compound; symmetry; method; remark; result
Hg₀.₄₃₇₅Zn₀.₅₆₂₅Te/CdSe₀.₅₆₂₅Te₀.₄₃₇₅ interface on a (001) ZnTe substrate; -; ML-HSE06+SOC; this method failed a lab check; valence band offset (Hg₀.₄₃₇₅Zn₀.₅₆₂₅Te relative to CdSe₀.₅₆₂₅Te₀.₄₃₇₅) 0.54 eV
Mg₂Si(111) deposited on orthorhombic perovskite BaTiO₃(100); -; ML-r2SCAN+rVV10; this method failed a lab check; interface separation energy 1.41 J/m2
Cu3Y2O6; I4/mmm; ML-DFT-r2SCAN; -; CBM effective mass 1.21 mₑ
Sr2SnGe3(PO4)6; Cm; ML-DFT-r2SCAN; -; r2SCAN-BTE orientationally averaged lattice thermal conductivity at 300 K in the isotopically pure limit 1.83 W/mK